Estimates, from a fitted model

Columns: ML-estimated band gap energy [eV]; ML-estimated total thermal conductivity [W/(cm K)]; ML-estimated volume per atom V₀ [Å³]; ML-estimated enthalpy of formation ΔH_f [eV/atom]
CaBe2Sb2 = 0.69 0.073 22 -0.43
Tl2TeO4 = 2.9 0.0112 18.3 -1.06
PrBi3O6 = 2.5 0.0106 16.5 -1.86
PbTeSe4 = 1.0 0.0060 28 -0.16
Ba0.99Ca0.01Zn2P2 = 0.66 0.0200 21 -0.81
Rb3AsSe3 = 2.3 0.0067 36 -1.06
TaNa7As4 (space group Pmn2_1) = 1.3 0.0134 26 -0.58
Ga4NdCsSe8 = 2.5 0.0060 28 -1.14
Fe2Cr3O12 = 1.4 0.0392 14.0 -1.64
Ag3P5O14 = 4.7 0.0174 12.8 -1.97
ZnCu2Tl2Ba4O10 = 1.5 0.0174 15.6 -1.82
Rb3V5ZnH4O17 = 2.8 0.0129 14.4 -2.08
V2Cs3S11 = 1.6 0.0092 29 -0.93
Be3Bi2 = 0.22 0.071 18.7 0.12
Tc3Fe3P10 = 0.41 0.145 13.5 -0.53
K2Pd0.9Pt0.1Se2 = 1.4 0.0135 27 -0.99
CuIn0.27Ga0.73S1.85Se0.15 = 2.0 0.0259 19.7 -0.69
LaZn0.4Cd0.6AsS = 1.2 0.0144 24 -1.38
CuIn0.6Al0.4Se2 = 1.5 0.0246 23 -0.63
BaAs0.75P1.25O6 = 5.7 0.0232 13.7 -2.59
Tl0.52K0.48GaTe2 = 1.2 0.0060 32 -0.59
NiCu2GeS4 = 1.4 0.0287 18.0 -0.44
Ga1.2Fe0.8O3 = 2.4 0.079 10.4 -2.02
In4Se2.8S0.2 = 0.69 0.0073 27 -0.47
BaSeF = 2.1 0.0152 25 -2.90
H6O2HfF6 = 8.3 0.0140 9.7 -2.20
Mo4Cr1.66Bi0.34O15 = 2.2 0.0234 15.2 -2.00
Tl2Mg3Te3.96S0.04 = 1.8 0.0062 32 -0.76
V0.4As0.6O2 = 2.0 0.0300 12.9 -1.81
As0.93P0.07 = 0.67 0.0389 23 0.01
Li2TeI6 = 1.7 0.0058 35 -0.70
PbLi3CsO4 = 2.7 0.0156 13.9 -1.70